crystalline MoCuC2 on amorphous Al2O3 with 2 O/nm² between them | ML-DFT-r2SCAN (remark: a learned potential made the glass) | unrelaxed work of adhesion: 2.12 J/m2
Cs3NaHf5Sn2 in P1 | ML-r2SCAN+rVV10 | bulk modulus K: 19.7 GPa
Im-3m Mo(110) on Fm-3m MgO(100) | ML-r2SCAN+rVV10 with HSE06 band edges (remark: this method failed a lab check) | n-type Schottky barrier height: 3.03 eV
glassy germanium-arsenic-antimony-tellurium-selenium (3 at.% Ge, 15 at.% As, 5 at.% Sb, 8 at.% Te and 69 at.% Se) | ML-DFT-HSE06 (remark: a learned potential made the glass) | predicted energy gap excluding band tails: 1.89 eV
LiLuW2O8 in P2/c, monoclinic | ML-DFT-r2SCAN | predicted electronic band gap: 3.95 eV
MgHgSeS in R3m, rhombohedral, selenium-site vacancy | ML-DD-RSH-CAM (remark: further charges may be stable) | (0/-1) CTL above the VBM: 1.63 eV
Ni2FeSi in Fm-3m, cubic | ML-DFT-r2SCAN | ħω_p: 5.90 eV
glassy W-Ti-Y-O (cation ratio W:Ti:Y = 55:26:19) | ML-r2SCAN with HSE06's shift (remark: a learned potential made the glass; this method failed a lab check) | predicted optical gap E_opt from Tauc extrapolation: 4.16 eV
glassy gallium-germanium-tellurium-selenium (22 at.% Ga, 30 at.% Ge, 26 at.% Te and 22 at.% Se) | ML-r2SCAN with HSE06's shift (remark: a learned potential made the glass; this method failed a lab check) | predicted optical gap E_opt from Tauc extrapolation: 0.78 eV
SbAlO3 in Cmc21 | ML-r2SCAN+rVV10 | bulk modulus K: 58 GPa
ScIn3 on GaAs(001) | ML-r2SCAN with HSE06 band edges (remark: this method failed a lab check) | n-type Schottky barrier height: 0.26 eV
Nb (100)/K3OI (100) stack | ML-r2SCAN+rVV10 with HSE06 band edges (remark: this method failed a lab check) | n-type Schottky barrier height: -0.14 eV
Ag5Pt3 in P2/m, monoclinic, (10-2)-oriented surface | ML-DFT-r2SCAN | WF: 4.81 eV
glassy tantalum-arsenic-selenium (19 at.% Ta, 37 at.% As and 44 at.% Se) | ML-r2SCAN+rVV10 (remark: a learned potential made the glass) | mass density: 5.91 g cm⁻³
CuPdH2 in I4/mmm | ML-DFT-PBEsol | E_f: 0.00 eV/atom
Sr6Li3Cu4P7 in P21, monoclinic, (001)-oriented surface | an ML model of the study of adsorption in HSE06 (starting from r2SCAN's structures) | adsorption energy E_ads of CO calculated with the HSE06 hybrid functional: -0.78 eV
Cu2Sb on diamond(001) | ML-r2SCAN with HSE06 band edges (remark: this method failed a lab check) | n-type Schottky barrier height: 4.52 eV
4H-SiC with an a-Ta2O5 overlayer | ML-r2SCAN with hybrid band edges (remark: a learned potential made the glass; this method failed a lab check) | electron barrier height: 0.35 eV
orthorhombic Sc2Mo3O12 | ML-DFT-r2SCAN (remark: without LO-TO splitting) | highest phonon wavenumber at q = 0 (without LO–TO splitting): 1014 1/cm
NiVTe4 in C2/m, monoclinic | ML-DFT-HSE06 | predicted electronic band gap: 0.00 eV
In0.5625Al0.1875Ga0.25As0.75N0.25/Al0.9375Ga0.0625Sb on In0.5Al0.5As(001) | ML-HSE06 with spin–orbit coupling (remark: this method failed a lab check) | CBO (Al0.9375Ga0.0625Sb − In0.5625Al0.1875Ga0.25As0.75N0.25): 0.75 eV
Ag3VO4 in C2/c, (001) surface, from the bulk band edges | ML-DFT-r2SCAN | IP: 5.65 eV
C7H12ClNO in P-1, triclinic | ML-r2SCAN+rVV10 | hole effective mass: 8.1 m0
Sr3Ru3P5 in P-1, triclinic | ML-DFT-r2SCAN | predicted electronic band gap: 0.00 eV
glassy La-doped MgO (19 cation % La) | ML-DFT-r2SCAN (remark: a learned potential made the glass) | energy of formation per atom: -2.89 eV/atom
Ba3In2Ge3O12 in Ia-3d, cubic | ML-DFT-r2SCAN | ion-clamped dielectric constant (r²SCAN): 3.63
SrMgRhHf2 in I-4m2, tetragonal | ML-DFT-r2SCAN | modulus of rigidity: 26.8 GPa
AgZnSbS3 in P212121, Ag on Zn's site | ML-DFT-HSE06 (remark: further charges may be stable) | (0/-1) CTL above the VBM: 0.38 eV
InxGa1−xAs (x = 0.8125)/In0.75Al0.25As0.25P0.75, (001) orientation, at the in-plane lattice constant of GaAs | ML-HSE06 with spin–orbit coupling (remark: this method failed a lab check) | CBO (In0.75Al0.25As0.25P0.75 − In0.8125Ga0.1875As): 0.66 eV
Os3Y/a-HfO2 stack | ML-DFT-r2SCAN (remark: a learned potential made the glass) | unrelaxed work of adhesion: 3.14 J/m2
CdTe (100) on ZrS3 (001) | ML-r2SCAN+rVV10 with HSE06 band edges | VBO (CdTe − ZrS3): 1.66 eV
NaBeZnSn3P5 in P1, triclinic, (110)-oriented surface | ML-DFT-r2SCAN | surface energy γ: 0.68 J/m2